A fitted model's guesses for known or invented materials (not first-principles results):

With ML-r²SCAN, we obtain for PrPdSi (P21/c) a bulk modulus of 100 GPa.

Calculations on non-crystalline N0.52B0.32Cu0.16 with ML-r²SCAN (remark: a learned potential made the glass) yield a density of 3.70 g/cm³.

With ML-r²SCAN, we obtain for Rb2Ag4SbAsS8 (C2221) a predicted band gap of 1.06 eV.

Calculations on Au (111) bonded to Ti-terminated Ti2AlC (0001) with ML-r2SCAN+rVV10 (remark: this method failed a lab check) yield a work of separation of 4.42 J/m².